Estimates from a network trained on simulations:

ML-r2SCAN+rVV10 with HSE06 band edges run on P42/mnm IrO2(101) on P4/mbm RbAlF4(100), fit 2 (remark: this method failed a lab check) finished: Schottky barrier height for electrons = 3.88 eV
ML-r2SCAN+rVV10 with HSE06 band edges run on Fm-3m Ir(111) on I-42d AgInS2(110) (remark: this method failed a lab check) finished: Schottky barrier height for electrons = -0.08 eV
ML-r2SCAN+rVV10 with HSE06 band edges run on Er(0001)/cubic HfO2(111) interface (remark: this method failed a lab check; 4f levels left out) finished: Schottky barrier height for electrons = 0.94 eV
ML-r2SCAN+rVV10 with HSE06 band edges run on P4/mmm FePd(101) on I41/amd TaBO4(110) (remark: this method failed a lab check) finished: Schottky barrier height for electrons = 1.18 eV
ML-r2SCAN+rVV10 with HSE06 band edges run on Fm-3m Rh(100) on Pnnm PtO2(110) (remark: this method failed a lab check) finished: Schottky barrier height for electrons = 0.94 eV
ML-r2SCAN+rVV10 with HSE06 band edges run on Ni2Ge(001)/Bi2O2Te(103) interface (remark: this method failed a lab check) finished: Schottky barrier height for electrons = -0.32 eV
ML-r2SCAN+rVV10 with HSE06 band edges run on VP(10-10)/Na2Te(111) interface (remark: this method failed a lab check) finished: Schottky barrier height for electrons = 1.99 eV
ML-r2SCAN+rVV10 with HSE06 band edges run on LaSn3(110)/RbSmS2(10-14) interface (remark: this method failed a lab check; 4f levels left out) finished: Schottky barrier height for electrons = 0.54 eV
ML-r2SCAN+rVV10 with HSE06 band edges run on PdCoO2(0001)/Rb2PtC2(10-10) interface (remark: this method failed a lab check) finished: Schottky barrier height for electrons = 0.73 eV
ML-r2SCAN+rVV10 with HSE06 band edges run on Sb(0001)/cubic La2O3(110) interface (remark: this method failed a lab check) finished: Schottky barrier height for electrons = 2.46 eV
ML-r2SCAN+rVV10 with HSE06 band edges run on TaB(111)/AlN(11-20) interface (remark: this method failed a lab check) finished: Schottky barrier height for electrons = 2.45 eV
ML-r2SCAN+rVV10 with HSE06 band edges run on TaB2(0001)/hexagonal InS(0001) interface (remark: this method failed a lab check) finished: Schottky barrier height for electrons = 0.70 eV
ML-r2SCAN+rVV10 with HSE06 band edges run on Nb(111)/Bi2O2Te(103) interface (remark: this method failed a lab check) finished: Schottky barrier height for electrons = -0.45 eV
ML-r2SCAN+rVV10 with HSE06 band edges run on NiSi2(110)/Zr3GeO8(101) interface (remark: this method failed a lab check) finished: Schottky barrier height for electrons = 1.81 eV
ML-r2SCAN+rVV10 with HSE06 band edges run on Ru5Si3(010)/BaTe(100) interface (remark: this method failed a lab check) finished: Schottky barrier height for electrons = 0.53 eV
ML-r2SCAN+rVV10 with HSE06 band edges run on Im-3m Cr(110) on C2/m As2Te3(100) (remark: this method failed a lab check) finished: Schottky barrier height for electrons = 0.21 eV